Mn3F10 [#65], at 300 K
functional: ML-r2SCAN+U
lattice thermal conductivity (c): 3.3 W/(m K)

PtAlSbO6 [P42nm], at 300 K
functional: ML-r2SCAN+U
lattice thermal conductivity (c): 39 W/(m K)

SrMg(PO4)F [#15], at 300 K
functional: ML-r²SCAN
lattice thermal conductivity (c): 1.8 W/(m K)

Li2Sc2Si2S9 [#148], at 300 K
functional: ML-r²SCAN
lattice thermal conductivity (c): 1.4 W/(m K)